# Output of a DFT surrogate

compound  space group  system  theory  ionization potential (IP) [eV]
CaGeP2  P4_12_12  (0 0 1)-oriented surface, from the bulk band edges  ML-r2SCAN meta-GGA  5.13
Ba2ZrTiO6  P-1  (-111) surface, from the bulk band edges  ML-HSE06 hybrid DFT  6.77
GaSr3P3  Pnma  (1 0 0)-oriented surface, from the bulk band edges  ML-r²SCAN+rVV10  3.16
InTePbS4  P21  (11-1) surface, from the bulk band edges  ML-HSE06 hybrid DFT  5.78